Machine-learning estimates, not calculations

| compound | theory | remark | result |
|---|---|---|---|
| MnSb(10-10) (P6₃/mmc) on Li(111) (Im-3m) | ML-estimated r²SCAN+rVV10 | - | interface separation energy 1.81 J m-2 |
| W(110) on Nb2C(01−11) (anti-CdI2 structure) | ML-estimated r²SCAN+rVV10 | this method has passed no lab check, and failed one on pairs that react | work of interfacial separation per unit area 4.79 J m-2 |